Neural-network predictions for known or invented materials:

amorphous gallium zirconium aluminum oxide (Zr/(Ga+Zr+Al) = 0.29, Al/(Ga+Zr+Al) = 0.29)
functional: ML-r2SCAN+rVV10
remark: a learned potential made the glass
Young's modulus: 129 GPa

amorphous Sb39Ge13Se48
functional: ML-r2SCAN+rVV10
remark: a learned potential made the glass
Young's modulus: 22.5 GPa

amorphous silicon strontium oxide (Si0.89Sr0.11O1.89)
functional: ML-r2SCAN+rVV10
remark: a learned potential made the glass
Young's modulus: 64 GPa

amorphous Sr70K17Ge13 oxide
functional: ML-r2SCAN+rVV10
remark: a learned potential made the glass
Young's modulus: 48.0 GPa

amorphous NbCaON (27.8 at.% Nb, 7.9 at.% Ca, 37.9 at.% O and 26.4 at.% N)
functional: ML-r2SCAN+rVV10
remark: a learned potential made the glass
Young's modulus: 107 GPa

amorphous hafnium tantalum niobium oxide (Ta/(Hf+Ta+Nb) = 0.3, Nb/(Hf+Ta+Nb) = 0.25)
functional: ML-r2SCAN+rVV10
remark: a learned potential made the glass
Young's modulus: 106 GPa

amorphous In63Ga10Se18Te9
functional: ML-r2SCAN+rVV10
remark: a learned potential made the glass
Young's modulus: 38.6 GPa

amorphous tin bismuth indium oxide (Bi/(Sn+Bi+In) = 0.37, In/(Sn+Bi+In) = 0.11)
functional: ML-r2SCAN+rVV10
remark: a learned potential made the glass
Young's modulus: 84 GPa

amorphous tantalum hafnium lanthanum oxide (Hf/(Ta+Hf+La) = 0.36, La/(Ta+Hf+La) = 0.15)
functional: ML-r2SCAN+rVV10
remark: a learned potential made the glass
Young's modulus: 106 GPa

amorphous Hf80Al20 oxynitride with 19% N
functional: ML-r2SCAN+rVV10
remark: a learned potential made the glass
Young's modulus: 161 GPa

amorphous Sc45Si30Zr25 oxide
functional: ML-r2SCAN+rVV10
remark: a learned potential made the glass
Young's modulus: 112 GPa

amorphous AlHfON (37.2 at.% Al, 10.5 at.% Hf, 3.7 at.% O and 48.7 at.% N)
functional: ML-r2SCAN+rVV10
remark: a learned potential made the glass
Young's modulus: 210 GPa

amorphous Te-Ga-Si (22 at.% Ga and 18 at.% Si, balance Te)
functional: ML-r2SCAN+rVV10
remark: a learned potential made the glass
Young's modulus: 24.4 GPa

amorphous boron aluminum zirconium oxide (B/(B+Al+Zr) = 0.44, Zr/(B+Al+Zr) = 0.11)
functional: ML-r2SCAN+rVV10
remark: a learned potential made the glass
Young's modulus: 98 GPa

non-crystalline SiTiCaOx (Si:Ti:Ca = 81:12:7)
functional: ML-r2SCAN+rVV10
remark: a learned potential made the glass
Young's modulus: 63 GPa

amorphous YAlON (33.5 at.% Y, 8.9 at.% Al, 45.5 at.% O and 12.1 at.% N)
functional: ML-r2SCAN+rVV10
remark: a learned potential made the glass
Young's modulus: 113 GPa

amorphous La96Ti4 oxynitride with 50% N
functional: ML-r2SCAN+rVV10
remark: a learned potential made the glass
Young's modulus: 65 GPa

amorphous Si0.333N0.667:H (64 at.% H, mass density 1.970 g cm⁻³)
functional: ML-r2SCAN+rVV10
remark: a learned potential made the glass
Young's modulus: 68 GPa

amorphous Se-S-Te-Ti (29 at.% S, 22 at.% Te and 13 at.% Ti, balance Se)
functional: ML-r2SCAN+rVV10
remark: a learned potential made the glass
Young's modulus: 19.7 GPa

HfZrLaOxNy glass (Hf:Zr:La = 39:36:25, O:N = 70:30)
functional: ML-r2SCAN+rVV10
remark: a learned potential made the glass
Young's modulus: 124 GPa

amorphous As26Se47Ca27
functional: ML-r2SCAN+rVV10
remark: a learned potential made the glass
Young's modulus: 27.4 GPa

amorphous titanium tantalum oxide (Ta/(Ti+Ta) = 0.34)
functional: ML-r2SCAN+rVV10
remark: a learned potential made the glass
Young's modulus: 108 GPa

amorphous sodium boron gallium oxide (B/(Na+B+Ga) = 0.43, Ga/(Na+B+Ga) = 0.13)
functional: ML-r2SCAN+rVV10
remark: a learned potential made the glass
Young's modulus: 40.9 GPa

amorphous Te-Ge-As-Ta (29 at.% Ge, 21 at.% As and 9 at.% Ta, balance Te)
functional: ML-r2SCAN+rVV10
remark: a learned potential made the glass
Young's modulus: 30.1 GPa